crystal; symmetry; system; method; remark; result
hexagonal Pt2B(0001) on rhombohedral LaAlO3(11-20); -; -; ML-r2SCAN+rVV10; this method failed a lab check; ideal work of separation (W_sep) 1.37 J m-2
Ra3ScTaTe3O4; No. 160; -; ML-DFT-HSE06; -; clamped-ion dielectric permittivity ε(∞) 5.73
a-Si0.75B0.25 (2.267 g/cc); -; -; ML-DFT-r2SCAN; a learned potential made the glass; low-frequency dielectric constant 19.3
(Pb,Sr)Ox-inserted amorphous SiO2/HfO2 (inserted cations: 50% Pb, 50% Sr); -; -; ML-DFT-r2SCAN; "a learned potential made the glass; this method failed a lab check; the HfO2 is largely crystalline"; change in threshold voltage -1.103 V
Hf3O; No. 123; -; ML-DFT-r2SCAN; -; average linear thermal expansivity at T = 300 K 6.7 ×10⁻⁶ K⁻¹
BaTiO3/Ba0.5Pb0.5SnO3 on LaScO3(001); -; -; an ML model of a dielectric-dependent hybrid + spin-orbit coupling; this method failed a lab check; conduction band offset ΔEc (positive if lower in BaTiO3) -0.25 eV
HfCuZn; No. 71; (107) surface; ML-RPBE; -; Ead of O using RPBE -2.23 eV
La10InAgS8; No. 148; -; ML-DFT-r2SCAN; -; ΔHf -1.98 eV per atom
Li4Sc3Zr7Ir8Cu3Sn6Ga4; No. 3; -; ML-DD-r2SCANH with spin-orbit coupling; -; predicted band gap 0.84 eV
Sc6IrGe2; No. 189; -; ML-DFT-r2SCAN; -; plasma energy 2.06 eV
Na4Y3ScS8; No. 166; -; ML-DFT-r2SCAN; -; ΔHf -2.11 eV per atom
ScGa2Ag12Ru4; No. 62; -; ML-DFT-r2SCAN; -; bulk modulus B 127 GPa
V3Si on 4H-SiC(0001); -; -; ML-r2SCAN with HSE06 band edges; this method failed a lab check; n-type barrier height 0.93 eV
Pt2NiAl3; P-62m; -; ML-DFT-r2SCAN; -; plasma energy 5.29 eV
a-ZnO-In2O3-Al2O3 (molar ratio 84.4:11.6:4); -; -; ML-r2SCAN+rVV10; a learned potential made the glass; energy of formation -1.72 eV per atom
Rb2NaCeCl6; No. 225; -; ML-r2SCAN+U; -; bulk modulus B 21.9 GPa